Machine-learning estimates for real and hypothetical materials (not simulated directly).

As1 S3 Sc1 in P2₁/c, at 300 K / ML-r2SCAN+rVV10 / phonon thermal conductivity of the isotopically pure crystal: 2.0 W m⁻¹ K⁻¹
Al2 O4 Sr1 in Pnma, at 300 K / ML-r2SCAN / phonon thermal conductivity of the isotopically pure crystal: 10 W m⁻¹ K⁻¹
PbGd8O13 in R-3m, temperature: 300 / ML-r2SCAN / directionally averaged lattice thermal conductivity κl at 300 K for a monoisotopic composition (Peierls–Boltzmann equation, r2SCAN): 3.0 W m⁻¹ K⁻¹
Cd5 O4 S1 in R3m / ML-r2SCAN+rVV10 / directionally averaged lattice thermal conductivity κl at 300 K for a monoisotopic composition (Peierls–Boltzmann equation, r2SCAN): 5 W m⁻¹ K⁻¹
CaGeSe2S in I-4c2 / ML-r2SCAN+rVV10 / directionally averaged lattice thermal conductivity κl at 300 K for a monoisotopic composition (Peierls–Boltzmann equation, r2SCAN): 0.9 W m⁻¹ K⁻¹
RbFe(CO3)2 in R-3, at 300 K / ML-r2SCAN+U / phonon thermal conductivity of the isotopically pure crystal: 2.5 W m⁻¹ K⁻¹
Ca2 Ga3 Ge2 Mn1 S12 in Cmc2₁ / ML-r2SCAN / directionally averaged lattice thermal conductivity κl at 300 K for a monoisotopic composition (Peierls–Boltzmann equation, r2SCAN): 1.4 W m⁻¹ K⁻¹
Mn2 O8 W1 Zr1 in Cmmm, at 300 K / ML-r2SCAN+U / phonon thermal conductivity of the isotopically pure crystal: 9 W m⁻¹ K⁻¹
MgSnO3 in Pm-3m, at 300 K / ML-r2SCAN / phonon thermal conductivity of the isotopically pure crystal: 5 W m⁻¹ K⁻¹
Ba3 Li4 P4 in Immm / ML-r2SCAN / directionally averaged lattice thermal conductivity κl at 300 K for a monoisotopic composition (Peierls–Boltzmann equation, r2SCAN): 1.8 W m⁻¹ K⁻¹
Ca1 Hf1 O9 Si3 in P6̄c2 / ML-r2SCAN / directionally averaged lattice thermal conductivity κl at 300 K for a monoisotopic composition (Peierls–Boltzmann equation, r2SCAN): 4 W m⁻¹ K⁻¹
Ac1 Bi1 O1 Te2 in P4/nmm, at 300 K / ML-r2SCAN / phonon thermal conductivity of the isotopically pure crystal: 2.2 W m⁻¹ K⁻¹
B2 Ge1 O11 Ru1 Y2 in P1̄, at 300 K / ML-r2SCAN / phonon thermal conductivity of the isotopically pure crystal: 6 W m⁻¹ K⁻¹
Ba4 Sn1 Te5 in I4/mmm, at 300 K / ML-r2SCAN+rVV10 / phonon thermal conductivity of the isotopically pure crystal: 2.2 W m⁻¹ K⁻¹
Cu3 Gd3 Sb4 in I4̄3d, at 300 K / ML-r2SCAN / phonon thermal conductivity of the isotopically pure crystal: 2.5 W m⁻¹ K⁻¹
ScInS3 in P21/m, at 300 K / ML-r2SCAN+rVV10 / phonon thermal conductivity of the isotopically pure crystal: 2.2 W m⁻¹ K⁻¹